Estimated by a model fitted to DFT

β-Ga<sub>2</sub>O<sub>3</sub>, vacancy-assisted diffusion of substitutional Te on O sites, q = +2 by ML-r²SCAN -> migration barrier 2.77 eV
tetragonal ZrO<sub>2</sub>, migration of the C interstitial, q = +4 by ML-predicted r²SCAN -> migration barrier 1.43 eV
rutile TiO<sub>2</sub>, migration of the W interstitial, q = +2 by ML-estimated r²SCAN -> migration barrier 1.9 eV
corundum Al<sub>2</sub>O<sub>3</sub>, migration of the Co interstitial, q = 0 by ML-predicted r²SCAN -> migration barrier 1.6 eV